Calculated results with some random noise added

According to approximate HSE06, tin on a lattice site complexed with platinum on a lattice site in silicon-I has an E_bind for Pt_{Si}[1-] + Sn_{Si}[0] -> (Pt_{Si}–Sn_{Si})[1-] (positive means attraction) of -0.11 eV.
According to approximate HSE06, P on N's site next to a vacancy of Ga in wurtzite GaN (space group P63mc) (remark: P_N–v_Ga can rearrange into a lower defect) has an E_bind for P_{N}[0] + V_{Ga}[1-] -> (P_{N}–V_{Ga})[1-] (positive means attraction) of 2.27 eV.